Output of a DFT surrogate for materials that may not exist (not calculations).

amorphous Si57N25H10O8 at 2.303 g/cm³ by ML-DFT (r2SCAN) (remark: a learned potential made the glass) => ε(0) 10.4
amorphous Te43Si27Ta26La4 oxide by ML-DFT (r2SCAN) (remark: a learned potential made the glass) => ε(0) 14.3
silicon yttrium oxynitride glass (Si$_{0.69}$Y$_{0.31}$O$_{1.041}$N$_{0.536}$) by ML-DFT (r2SCAN) (remark: a learned potential made the glass) => ε(0) 10.2
amorphous S66Ti34 oxide by ML-DFT (r2SCAN) (remark: a learned potential made the glass) => ε(0) 11.1
Ta$_{0.35}$H$_{0.33}$Si$_{0.2}$Ni$_{0.12}$ glass (1.967 g/cc) by ML-DFT (r2SCAN) (remark: a learned potential made the glass) => ε(0) 16.3
amorphous Al41Zr37Ni16Hf6 oxide by ML-DFT (r2SCAN) (remark: a learned potential made the glass) => ε(0) 15.7
Se$_{0.87}$Mg$_{0.13}$ glass by ML-DFT (r2SCAN) (remark: a learned potential made the glass) => ε(0) 9.3
amorphous Si69B21Mg6Ge4 oxide by ML-DFT (r2SCAN) (remark: a learned potential made the glass) => ε(0) 4.04
Ta$_{0.54}$Hf$_{0.31}$Al$_{0.15}$O$_x$ glass by ML-DFT (r2SCAN) (remark: a learned potential made the glass) => ε(0) 16.5
boron silicon yttrium oxynitride glass (B$_{0.64}$Si$_{0.21}$Y$_{0.15}$O$_{1.398}$N$_{0.138}$) by ML-DFT (r2SCAN) (remark: a learned potential made the glass) => ε(0) 6.07
tellurium aluminum oxynitride glass (Te$_{0.51}$Al$_{0.49}$O$_{0.719}$N$_{0.691}$) by ML-DFT (r2SCAN) (remark: a learned potential made the glass) => ε(0) 15.2
SiCNH glass (atomic ratio Si:C:N:H = 55:7:32:6, 2.604 g/cc) by ML-DFT (r2SCAN) (remark: a learned potential made the glass) => ε(0) 11.8
Al$_{0.63}$Hf$_{0.29}$Zr$_{0.08}$O$_x$ glass by ML-DFT (r2SCAN) (remark: a learned potential made the glass) => ε(0) 12.9
hafnium aluminum oxynitride glass (Hf$_{0.59}$Al$_{0.41}$O$_{0.684}$N$_{0.741}$) by ML-DFT (r2SCAN) (remark: a learned potential made the glass) => ε(0) 18.7
amorphous Ta57Mg43 oxide by ML-DFT (r2SCAN) (remark: a learned potential made the glass) => ε(0) 15.7
Se$_{0.44}$Ge$_{0.43}$Ga$_{0.13}$ glass by ML-DFT (r2SCAN) (remark: a learned potential made the glass) => ε(0) 19.5
Ti$_{0.73}$Al$_{0.13}$Bi$_{0.09}$Pb$_{0.05}$O$_x$ glass by ML-DFT (r2SCAN) (remark: a learned potential made the glass) => ε(0) 27.7
amorphous Ta38Ti34Si28 oxide by ML-DFT (r2SCAN) (remark: a learned potential made the glass) => ε(0) 14.0
H$_{0.5}$B$_{0.23}$Al$_{0.2}$C$_{0.07}$ glass (2.335 g/cc) by ML-DFT (r2SCAN) (remark: a learned potential made the glass) => ε(0) 11.2
lanthanum silicon oxynitride glass (La$_{0.77}$Si$_{0.23}$O$_{0.911}$N$_{0.469}$) by ML-DFT (r2SCAN) (remark: a learned potential made the glass) => ε(0) 24.8
amorphous Ba64Ga36 oxide by ML-DFT (r2SCAN) (remark: a learned potential made the glass) => ε(0) 15.1
Te$_{0.64}$Al$_{0.29}$Ti$_{0.07}$O$_x$ glass by ML-DFT (r2SCAN) (remark: a learned potential made the glass) => ε(0) 15.3
AlScLuO$_x$ glass (Al:Sc:Lu = 58:31:11) by ML-DFT (r2SCAN) (remark: a learned potential made the glass) => ε(0) 12.4
B$_{0.58}$Mg$_{0.35}$Hf$_{0.07}$O$_x$ glass by ML-DFT (r2SCAN) (remark: a learned potential made the glass) => ε(0) 6.99